Machine-learning estimates, not calculations

Formula, Symmetry, Case, Method, Remark, Result
4H-silicon carbide, -, beryllium-gallium pair (Be_{C}–Ga_{Si}), estimated HSE06, shallow levels aren't counted, trap level Et − Ev (0/-) 0.97 eV
HfO2, Pca21, Ba on Hf's site next to W on Hf's site, ML-predicted HSE06, -, Eb (positive if bound) for Fermi level at the host's own trapped hole's level -0.13 eV